A neutral Se vacancy in CsCrSe (P4/nmm) (Se-rich) was studied in ML-r2SCAN+rVV10, where its E_f equals 4.33 eV.